Estimated by a model fitted to DFT

- beta-Si3N4, Hf_Si–V_Si complex: ML-predicted HSE06 pairing energy for Hf_Si^0 + V_Si^0 + h⁺ → (Hf_Si-V_Si)^+ (positive means attraction) 1.46 eV
- ZnSe (F-43m), Ba migration by the vacancy mechanism, zinc-blende, on Zn's site, paired with a vacancy of Zn, charge -2: ML-estimated HSE06 migration barrier 1.96 eV
- quartz (SiO2) (P3221, trigonal), Cd_Si–O_i complex: ML-predicted HSE06 pairing energy for neutral pair from neutral constituents (positive means attraction) 2.15 eV
- MoS2 (P63/mmc, hexagonal), Ba hopping between interstitial positions, bulk 2H, q = +2: surrogate r2SCAN migration barrier 1.43 eV
- wurtzite GaN (P63mc, hexagonal), B_Ga–Mn_i complex: ML-predicted HSE06 pairing energy for B_Ga^0 + Mn_i^2+ → (B_Ga-Mn_i)^2+ (positive means attraction) 1.23 eV
- HfZrO4 (Pc), Cd on Hf's site next to Ga on Hf's site, an ordered alloy: surrogate HSE06 pairing energy for Cd_Hf^2- + Ga_Hf^- → (Cd_Hf-Ga_Hf)^3- (positive means attraction) -0.09 eV
- HfO2 (Pca21), Cd migration by the vacancy mechanism, polar orthorhombic, on Hf's site, paired with a vacancy of Hf, charge -6: ML-estimated HSE06 migration barrier 2.35 eV
- bixbyite In2O3 (Ia-3, cubic), Fe_In–Sc_In complex: ML-HSE06 pairing energy for EF = Ev + Eg/2 (positive means attraction) 0.04 eV
- CdTe (F-43m, cubic), Co hopping between interstitial positions, zinc-blende, q = +3: surrogate r2SCAN migration barrier 0.82 eV
- NiSi (Pnma, orthorhombic), Mo–vacancy pair moving on the Si sublattice, orthorhombic: ML-predicted r2SCAN migration barrier 1.86 eV
- wurtzite AlN (P63mc, hexagonal), Y_Al–Fe_i complex: surrogate HSE06 (remark: shallow levels aren't counted) ε(0/-) − Ev 5.59 eV
- Y3Al5O12 (Ia-3d, cubic), Ga hopping between interstitial positions, garnet, q = +3: estimated r2SCAN migration barrier 0.9 eV